In0.5625Ga0.4375As/In0.9375Ga0.0625As0.3125P0.6875 on In0.875Ga0.125As(001) by ML-HSE06 + spin-orbit coupling (remark: this method failed a lab check) -> VBM of In₀.₅₆₂₅Ga₀.₄₃₇₅As relative to In₀.₉₃₇₅Ga₀.₀₆₂₅As₀.₃₁₂₅P₀.₆₈₇₅ 0.27 eV
In0.0625Al0.4375Ga0.5P/AlAs on GaAs(110) by ML-HSE06 + spin-orbit coupling (remark: this method failed a lab check) -> VBM of In₀.₀₆₂₅Al₀.₄₃₇₅Ga₀.₅P relative to AlAs -0.04 eV
MgS/Co, coherently strained to (001)-oriented GaAs by ML-HSE06 + spin-orbit coupling (remark: this method failed a lab check) -> VBM of MgS relative to Co -1.97 eV
In₀.₀₆₂₅Al₀.₆₂₅Ga₀.₃₁₂₅As/Ge, coherently strained to (001)-oriented GaAs by ML-HSE06 + spin-orbit coupling (remark: this method failed a lab check) -> VBM of In₀.₀₆₂₅Al₀.₆₂₅Ga₀.₃₁₂₅As relative to Ge -0.94 eV
InAlAs (In fraction 0.375)/AlAsSb (Sb fraction 0.875), coherently strained to (110)-oriented In₀.₁₈₇₅Al₀.₈₁₂₅P by ML-HSE06 + spin-orbit coupling (remark: this method failed a lab check) -> VBM of In₀.₃₇₅Al₀.₆₂₅As relative to AlAs₀.₁₂₅Sb₀.₈₇₅ -0.79 eV
GaAs₀.₆₂₅P₀.₁₈₇₅Sb₀.₁₈₇₅/MgSSe (Se fraction 0.125), coherently strained to (110)-oriented Zn₀.₁₈₇₅Mg₀.₈₁₂₅S by ML-HSE06 + spin-orbit coupling (remark: this method failed a lab check) -> VBM of GaAs₀.₆₂₅P₀.₁₈₇₅Sb₀.₁₈₇₅ relative to MgS₀.₈₇₅Se₀.₁₂₅ 2.54 eV
Al₀.₃₇₅Ga₀.₆₂₅As₀.₆₂₅P₀.₃₇₅/AlPSb (Sb fraction 0.375), coherently strained to (001)-oriented GaAs by ML-HSE06 + spin-orbit coupling (remark: this method failed a lab check) -> VBM of Al₀.₃₇₅Ga₀.₆₂₅As₀.₆₂₅P₀.₃₇₅ relative to AlP₀.₆₂₅Sb₀.₃₇₅ -0.29 eV
AlGaP (Al fraction 0.6875)/Al₀.₅₆₂₅Ga₀.₄₃₇₅As₀.₃₇₅Sb₀.₆₂₅, coherently strained to (001)-oriented GaAs by ML-HSE06 + spin-orbit coupling (remark: this method failed a lab check) -> VBM of Al₀.₆₈₇₅Ga₀.₃₁₂₅P relative to Al₀.₅₆₂₅Ga₀.₄₃₇₅As₀.₃₇₅Sb₀.₆₂₅ -1.28 eV